Estimates for ideal, clean interfaces

crystal, theory, remark, work of separation [J m⁻²]
film of P6_3/mmc Co(0001) on F-43m ScAuSn(100), ML-predicted r2SCAN+rVV10, this method failed a lab check: work of separation, 2.89
interface between Al(111) and wolframite-type InTaO4(−111), ML-predicted r2SCAN+rVV10, this method failed a lab check: a work of adhesion's change between two substrates, 1.44
film of Pnma Fe3C(110) on R-3m HgIn(10-14), ML-predicted r2SCAN+rVV10, -, 1.79
interface between Ce(001) and rhenium diboride-type ReB2(10−10), ML-predicted r2SCAN+rVV10, "this method has passed no lab check, and failed one on pairs that react", 4.09
film of R-3m Ti8C5(01-12) on P6_3/mmc Pm(0001), ML-predicted r2SCAN+rVV10, -, 2.55
film of I4/mmm KAgO(101) on Fddd RuAl2(111), ML-predicted r2SCAN+rVV10, -, 1.38
film of Pnma ZrPtGe(001) on Fm-3m HfC(100), ML-predicted r2SCAN+rVV10, -, 2.41
film of Pm-3m NbO(100) on I4/m Ti4O5(001), ML-predicted r2SCAN+rVV10, -, 2.36
Cmc21 Sr2Nb2O7(010) on Pnma SrSnO3(001), ML-predicted r2SCAN+rVV10, -, 1.18
film of P4_132 Ta3Al2C(110) on I4/mmm Pt2Si(100), ML-predicted r2SCAN+rVV10, -, 4.04
film of P-6m2 WN(10-10) on Fm-3m NaBr(100), ML-predicted r2SCAN+rVV10, this method failed a lab check: work of separation, 0.36
film of Ccce AuSn4(010) on F-43m YPtSb(100), ML-predicted r2SCAN+rVV10, this method failed a lab check: work of separation, 1.75